Machine-learning estimates, not calculations

corundum (Al2O3), Co_i–Ti_Al pair by ML-predicted HSE06 => binding energy Eb (Fermi energy at the valence band edge, positive = bound) -1.25 eV
3C-SiC (F-43m), Al on Si's site next to Ge on Si's site by ML-HSE06 => binding energy Eb (Fermi energy at mid-gap, positive = bound) -0.07 eV
HfO2 (Pca21), Ag on Hf's site next to Ta on Hf's site by ML-HSE06 => binding energy Eb (Ag_Hf• + Ta_Hf• → (Ag_Hf-Ta_Hf)••, positive = bound) 0.09 eV
w-AlN, H_i–Ti_Al pair by ML-predicted HSE06 => binding energy Eb (Ti_Al× + H_i′ → (Ti_Al-H_i)′, positive = bound) 0.64 eV